Values estimated by a neural network for real and hypothetical materials:

1. a-Si30.7Zr9.7O17.3N42.3: ML-DFT-r2SCAN (remark: a learned potential made the glass) dielectric constant κ (static) 11.5
2. TaNi2/Cd2SeTe(001) metal-semiconductor junction: ML-DFT-r2SCAN interface energy 1.06 J/m^2
3. LaScO3–Na0.5K0.5NbO3 heterointerface, coherently strained to (001)-oriented KNbO3: an ML model of a dielectric-dependent hybrid + SOC (remark: this method failed a lab check) conduction band offset of the second layer with respect to the first layer -3.17 eV
4. Ni(001) on LiYF4(112) (scheelite structure): ML-r2SCAN+rVV10 (remark: this method failed a lab check) ideal work of separation 0.66 J/m^2
5. intermetallic Ga3Pt (Pm-3n), (111) surface plane: ML-DFT-r2SCAN work function φ 4.27 eV
6. Sr0.5Ca0.5Zr0.25Ti0.75O3–KNb0.25Ta0.75O3 heterointerface, coherently strained to (001)-oriented SrTiO3: an ML model of a dielectric-dependent hybrid + SOC (remark: this method failed a lab check) conduction band offset of the second layer with respect to the first layer -0.49 eV
7. LiF(100)/Sr2In2O5(100): ML-r2SCAN+rVV10 with HSE06 band edges valence band offset of the film with respect to the substrate -4.72 eV
8. Al0.4375In0.5625As–In0.9375Ga0.0625As0.5625P0.4375 heterointerface, coherently strained to (110)-oriented CdS0.4375Se0.5625: ML-HSE06 + SOC (remark: this method failed a lab check) conduction band offset of the second layer with respect to the first layer -0.31 eV